# Surrogate-model predictions for real and hypothetical materials

hexagonal InNbSeS [P-6m2, No. 187] | ML-r2SCAN+rVV10, quasi-harmonic to first order | average linear CTE at room temperature (r2SCAN): 15.0 10⁻⁶/K
LiGaO2 (010) (β-NaFeO2 structure)–Rh (001) interface | ML-r2SCAN+rVV10 with HSE06 band edges | n-SBH: 1.86 eV